| compound | symmetry | method | result |
|---|---|---|---|
| CaSmCuO3Cl | P4/nmm | ML-r²SCAN and HSE06 | electronic permittivity 4.2 |
| BaAg2MnV2O8 | P-3, trigonal | ML-HSE06 | electronic permittivity 4.2 |
| Cu2TaCrO6 | R3m | ML-r²SCAN | electronic permittivity by r2SCAN 6.8 |
| La2O2(SeO4) | C2/c, monoclinic | ML-r²SCAN | electronic permittivity 3.8 |
| SrLuGaTiO6 | P4/nmm, tetragonal | ML-PBE0 | electronic permittivity 4.4 |
| Ca3GeO | Pnma, orthorhombic | ML-r²SCAN and r²SCAN+rVV10 | electronic permittivity 13 |
| La3CuAl2O9 | P-3m1, trigonal | ML-HSE06 | electronic permittivity 5.4 |
| RbH2PO4 | Fdd2 | ML-HSE06 | electronic permittivity 2.2 |